Estimated by a model fitted to DFT

Calculations on LaCd(110) on a Hf(0001) substrate with ML-estimated r²SCAN+rVV10 yield a W_sep of 2.51 J/m².
Calculations on Ta5Si3(110) on a Ta2Ni(110) substrate with ML-estimated r²SCAN+rVV10 yield a W_sep of 5.05 J/m².
Calculations on Pm-3m LaB6(111) on 6H SiC(0001)B with ML-estimated r²SCAN+rVV10 (remark: this method failed a lab check: work of separation) yield a W_sep of 3.56 J/m².
Calculations on Cu2SiSe3(010) on a CuCl(110) substrate with ML-estimated r²SCAN+rVV10 yield a W_sep of 0.65 J/m².
Calculations on ZrC(100) on a CoGe(110) substrate with ML-estimated r²SCAN+rVV10 yield a W_sep of 2.53 J/m².
With ML-estimated r²SCAN+rVV10, we obtain for F-43m TmNiSb(110) on Pnma SnS(100) a W_sep of 1.16 J/m².
With ML-estimated r²SCAN+rVV10, we obtain for LaOS(111) on a SnS2(0001) substrate a W_sep of 0.5 J/m².
With ML-estimated r²SCAN+rVV10, we obtain for NiSi(001) on a ScAlN2(110) [wurtzite (10-10)] substrate (remark: this method failed a lab check: work of separation) a W_sep of 3.15 J/m².
With ML-estimated r²SCAN+rVV10, we obtain for CuAu(001) on a BaAg5(11-21) substrate a W_sep of 2.35 J/m².
Calculations on Nb2Se3(10-1) on a BaSe3(001) substrate with ML-estimated r²SCAN+rVV10 (remark: this method failed a lab check: work of separation) yield a W_sep of 0.34 J/m².
With ML-estimated r²SCAN+rVV10, we obtain for ZrSi(001) on a NdPt2(100) substrate a W_sep of 3.13 J/m².
Calculations on CoAl(110) on CaCO3(10−14) (calcite structure) with ML-estimated r²SCAN+rVV10 (remark: this method failed a lab check: a work of adhesion's change between two substrates) yield a W_sep of 0.65 J/m².
Calculations on LaSF(001) on a BaSrTi2O6(110) [perovskite (100)] substrate with ML-estimated r²SCAN+rVV10 yield a W_sep of 0.95 J/m².
With ML-estimated r²SCAN+rVV10, we obtain for LaRu2(100) on a Cs(100) substrate a W_sep of 0.95 J/m².
Calculations on Co2MnSi(110) on a GeSe(100) substrate with ML-estimated r²SCAN+rVV10 (remark: this method failed a lab check: work of separation) yield a W_sep of 1.37 J/m².
With ML-estimated r²SCAN+rVV10, we obtain for Nb3Si2(100) on an In(101) substrate a W_sep of 2.35 J/m².